Properties predicted by machine learning (not simulated directly)

When a-B19Fe75Si6 is calculated with ML-DFT-r2SCAN (remark: a learned potential made the glass; the modulus is about 15% above a fully relaxed glass's), the elastic modulus (E) is 176 GPa. When non-crystalline As16Se79Ta5 is calculated with ML-r²SCAN+rVV10 (remark: a learned potential made the glass), the elastic modulus (E) is 14 GPa. When non-crystalline Ag10S39Sb12Te39 is calculated with ML-r²SCAN+rVV10 (remark: a learned potential made the glass), the elastic modulus (E) is 23 GPa. We ran ML-r²SCAN+rVV10 on non-crystalline Lu2O3-doped HfO2 (22.7 mol% Lu2O3) (remark: a learned potential made the glass) and found that its elastic modulus (E) is 139 GPa. When amorphous Ag25Si32Te21Se22 is calculated with ML-r²SCAN+rVV10 (remark: a learned potential made the glass), the elastic modulus (E) is 39 GPa. We ran ML-r²SCAN+rVV10 on non-crystalline Ta2O5-Al2O3 (39 mol% Al2O3, balance Ta2O5) (remark: a learned potential made the glass) and found that its elastic modulus (E) is 101 GPa. We ran ML-r²SCAN+rVV10 on non-crystalline SiO2-Al2O3-ZrO2-TiO2 (11.7 mol% Al2O3, 11.2 mol% ZrO2 and 8.9 mol% TiO2, balance SiO2) (remark: a learned potential made the glass) and found that its elastic modulus (E) is 75 GPa. When non-crystalline ZrO2-Ta2O5-B2O3-SiO2 (21.1 mol% Ta2O5, 19.7 mol% B2O3 and 14.1 mol% SiO2, balance ZrO2) is calculated with ML-r²SCAN+rVV10 (remark: a learned potential made the glass), the elastic modulus (E) is 85 GPa. When amorphous B61H17N8C14 at 2.339 g/cm³ is calculated with ML-r²SCAN+rVV10 (remark: a learned potential made the glass), the elastic modulus (E) is 314 GPa. When amorphous In55Zn24W13Ag8 oxide is calculated with ML-r²SCAN+rVV10 (remark: a learned potential made the glass), the elastic modulus (E) is 91 GPa. We ran ML-DFT-r2SCAN on amorphous Fe66Si27Y7 (remark: a learned potential made the glass; the modulus is about 15% above a fully relaxed glass's) and found that its elastic modulus (E) is 140 GPa. When a-Ca84Sr16 is calculated with ML-DFT-r2SCAN (remark: a learned potential made the glass; the modulus is about 15% above a fully relaxed glass's), the elastic modulus (E) is 16 GPa. When amorphous Ta84B9Nb7 oxide is calculated with ML-r²SCAN+rVV10 (remark: a learned potential made the glass), the elastic modulus (E) is 87 GPa. When non-crystalline SiO2-Al2O3-B2O3 (29 mol% Al2O3 and 9 mol% B2O3, balance SiO2) is calculated with ML-r²SCAN+rVV10 (remark: a learned potential made the glass), the elastic modulus (E) is 78 GPa. When non-crystalline As3S23Te74 is calculated with ML-r²SCAN+rVV10 (remark: a learned potential made the glass), the elastic modulus (E) is 18 GPa. When non-crystalline Ga14Ge73Si13 is calculated with ML-r²SCAN+rVV10 (remark: a learned potential made the glass), the elastic modulus (E) is 86 GPa. When amorphous Fe64La36 oxide is calculated with ML-r²SCAN+rVV10 (remark: a learned potential made the glass), the elastic modulus (E) is 86 GPa. We ran ML-DFT-r2SCAN on a-Mn62P38 (remark: a learned potential made the glass; the modulus is about 15% above a fully relaxed glass's) and found that its elastic modulus (E) is 122 GPa. When amorphous Hf89La11 oxide is calculated with ML-r²SCAN+rVV10 (remark: a learned potential made the glass), the elastic modulus (E) is 139 GPa. We ran ML-r²SCAN+rVV10 on amorphous Al58Ga42 oxynitride with 31% N (remark: a learned potential made the glass) and found that its elastic modulus (E) is 156 GPa. When amorphous As13Ge87 is calculated with ML-r²SCAN+rVV10 (remark: a learned potential made the glass), the elastic modulus (E) is 70 GPa. When amorphous Si57Ca22Al21 oxide is calculated with ML-r²SCAN+rVV10 (remark: a learned potential made the glass), the elastic modulus (E) is 74 GPa. We ran ML-r²SCAN+rVV10 on amorphous Zr83Mo13Te2Ge2 oxide (remark: a learned potential made the glass) and found that its elastic modulus (E) is 121 GPa. When non-crystalline Si0.73La0.23B0.04OxNy (N/(N+O) = 0.14) is calculated with ML-r²SCAN+rVV10 (remark: a learned potential made the glass), the elastic modulus (E) is 80 GPa. We ran ML-r²SCAN+rVV10 on amorphous Si44Ta29Fe15B12 oxide (remark: a learned potential made the glass) and found that its elastic modulus (E) is 64 GPa. When non-crystalline Ge25S35Te40 is calculated with ML-r²SCAN+rVV10 (remark: a learned potential made the glass), the elastic modulus (E) is 18 GPa. When non-crystalline La0.74Ca0.26OxNy (N/(N+O) = 0.25) is calculated with ML-r²SCAN+rVV10 (remark: a learned potential made the glass), the elastic modulus (E) is 67 GPa. When non-crystalline Ge51Sn24Te25 is calculated with ML-r²SCAN+rVV10 (remark: a learned potential made the glass), the elastic modulus (E) is 46 GPa. When non-crystalline Ti0.57Hf0.43O2 is calculated with ML-r²SCAN+rVV10 (remark: a learned potential made the glass), the elastic modulus (E) is 134 GPa. When amorphous Al83Hf17 oxynitride with 11% N is calculated with ML-r²SCAN+rVV10 (remark: a learned potential made the glass), the elastic modulus (E) is 166 GPa. We ran ML-r²SCAN+rVV10 on non-crystalline Lu2O3-Al2O3-TiO2 (35.2 mol% Al2O3 and 9.5 mol% TiO2, balance Lu2O3) (remark: a learned potential made the glass) and found that its elastic modulus (E) is 125 GPa. We ran ML-r²SCAN+rVV10 on non-crystalline Si0.49B0.28Mg0.23OxNy (N/(N+O) = 0.05) (remark: a learned potential made the glass) and found that its elastic modulus (E) is 69 GPa.